Estimated by a model fitted to DFT

1. barium sulfide (100) (Fm$\bar{3}$m) on RbErO$_2$(0001) (R$\bar{3}$m): ML-predicted r2SCAN+rVV10 work of separation 0.16 J/m²